- Ba2Ni2Ga in R-3m, No. 166: ML-r²SCAN+rVV10 −ε′/ε″ (633 nm) 0.14
- Ca8In8Ga2Cu3Ag3 in Pmma, No. 51: ML-r²SCAN −ε′/ε″ (633 nm) 0.36
- ScRhCuGa in F-43m, No. 216: ML-r²SCAN −ε′/ε″ (633 nm) 0.13
- Ba3Sc9Al16Rh8 in P6mm, No. 183: ML-r²SCAN −ε′/ε″ (633 nm) 0.02
- BaAgGePt9Rh40 in P4/nmm, No. 129: ML-r²SCAN −ε′/ε″ (633 nm) 0.91
- CaYN3 in P4/nmm, No. 129: ML-r²SCAN −ε′/ε″ (633 nm) 1.27
- Mo3In3Ir2 in Pmmm, No. 47: ML-r²SCAN −ε′/ε″ (633 nm) 0.03
- Ca3Ta6Ge9O13 in Pm-3n, No. 223: ML-r²SCAN −ε′/ε″ (633 nm) 0.03
- Ti4AlGe5 in P4/mmm, No. 123: ML-r²SCAN −ε′/ε″ (633 nm) 0.00
- Hf2Ru2Zn in Immm, No. 71: ML-r²SCAN −ε′/ε″ (633 nm) 0.00
- Sr2Pd2Bi3 in Cmcm, No. 63: ML-r²SCAN+rVV10 −ε′/ε″ (633 nm) 0.07
- Zr3Mn2Pd in P4/mmm, No. 123: ML-r²SCAN −ε′/ε″ (633 nm) 0.30
- La16Fe8Ag3Pt in Pmmm, No. 47: ML-r²SCAN −ε′/ε″ (633 nm) 0.21
- Ta3NbB4 in Amm2: ML-r²SCAN −ε′/ε″ (633 nm) 0.04
- LaAg4Si2 in I4/mmm, No. 139: ML-r²SCAN −ε′/ε″ (633 nm) 0.03
- CaMgInGa in F-43m, No. 216: ML-r²SCAN −ε′/ε″ (633 nm) 2.23
- YFeAuSn in F-43m, No. 216: ML-r²SCAN −ε′/ε″ (633 nm) 0.31
- Al2Ni12As3 in P1, No. 1: ML-r²SCAN −ε′/ε″ (633 nm) 0.31
- AuRhIr4 in Pmma, No. 51: ML-r²SCAN −ε′/ε″ (633 nm) 0.77
- Ni2IrZn in P4/mmm: ML-r²SCAN −ε′/ε″ (633 nm) 0.48
- Zn25Ni2Au3 in Cm, No. 8: ML-r²SCAN −ε′/ε″ (633 nm) 0.49
- Rh6GaAl5 in Cmmm, No. 65: ML-r²SCAN −ε′/ε″ (633 nm) 0.00
- Y4CoB12Ir3Rh2 in Cmmm, No. 65: ML-r²SCAN −ε′/ε″ (633 nm) 0.00
- MgTaPt14 in P4/mmm: ML-r²SCAN −ε′/ε″ (633 nm) 0.42